None of the values below was calculated or measured; each is a machine-learned estimate of what the named method would yield. Some random noise has been added.

[ML-hybrid DFT (HSE06)] The pairing energy for neutral defects (energy released on pairing) for Sn substituting for Ti neighboring C substituting for O in tetragonal strontium titanate (I4/mcm, tetragonal) is 0.30 eV.
For the E$_b$ (positive means attraction) for neutral defects of Te on Sb's site next to interstitial Mn in zinc-blende GaSb (F-43m), ML-hybrid DFT (HSE06) yields -0.1 eV.
System: the Cl_i-As_Se associate in 2H-WSe2; functional: ML-hybrid DFT (HSE06); binding energy (positive if they attract) (between neutral defects): 1.2 eV.
The ML-hybrid DFT (HSE06) pairing energy (energy cost of separating the pair) for neutral defects for a complex of substitutional vanadium and Zn at an interstitial site in cubic diamond (carbon) is 4.9 eV.
For the association energy (energy cost of separating the pair) for neutral pair from neutral constituents of a V(W)-Hf(W) pair in 2H-WSe2 (P63/mmc), ML-hybrid DFT (HSE06) yields about 0.1 eV.
The ML-hybrid DFT (HSE06) value of the complex binding energy for neutral defects (energy released on pairing) for Cu on Al's site next to interstitial Cu in theta-Al2O3 (C2/m) is 5.4 eV.
For a Cu monovacancy complexed with Ti on the Cu site in cuprite cuprous oxide, the binding energy for neutral defects (positive if bound) expected from ML-hybrid DFT (HSE06) is 2.15 eV.
We report the ML-hybrid DFT (HSE06) binding energy (positive if they attract) (between neutral defects) for the zirconium–ruthenium complex (Zr_{B}–Ru_{B}) in hexagonal boron nitride as 1.5 eV.
The ML-hybrid DFT (HSE06) data give the binding energy E_b for neutral defects (energy cost of separating the pair) for the complex formed by a Mo vacancy and interstitial Pd in 2H-MoS2 (P6_3/mmc) as 3.0 eV.
The ML-hybrid DFT (HSE06) prediction for the pairing energy (neutral defects, > 0 is attractive) of a Cu-on-Mo substitution adjacent to a Nb-on-Mo substitution in 2H-MoS2 is 0.7 eV.
In the ML-hybrid DFT (HSE06) description of the sulfur-platinum pair (S_i–Pt_i) in α-quartz germanium dioxide, the binding energy (positive if they attract) (between neutral defects) is about 4.0 eV.
Going by ML-hybrid DFT (HSE06), the pairing energy (positive if bound) for neutral pair from neutral constituents for nitrogen in an interstitial position complexed with zirconium in an interstitial position in zinc blende boron arsenide should be 2.8 eV.
With exchange and correlation described by ML-hybrid DFT (HSE06), the binding energy Eb for neutral defects (> 0 is attractive) for a Nb–B defect pair (Nb_i–B_Si) in beta-Si3N4 is 5.1 eV.
In this work, the association energy for neutral pair from neutral constituents (energy released on pairing) for the Se-Cd pair ($\mathrm{Se_{O}}$–$\mathrm{Cd_{Y}}$) in C-type yttrium oxide at the ML-hybrid DFT (HSE06) level is 1.52 eV.
In ML-hybrid DFT (HSE06), the association energy (neutral pair from neutral constituents, positive means attraction) associated with the lanthanum–calcium complex ($\mathrm{La_{Ti}}$–$\mathrm{Ca_{Ti}}$) in tetragonal SrTiO$_3$ (I4/mcm, #140) is -0.9 eV.
The binding energy Eb (neutral pair from neutral constituents, energy released on pairing) obtained with ML-hybrid DFT (HSE06) for the oxygen interstitial complexed with an indium atom occupying a silicon lattice site in 4H-SiC is about 1.0 eV.
For a V(Cu)-Sb(O) pair in Cu2O (Pn-3m), the pairing energy for neutral defects (energy cost of separating the pair) at the ML-hybrid DFT (HSE06) level of theory is 1.3 eV.
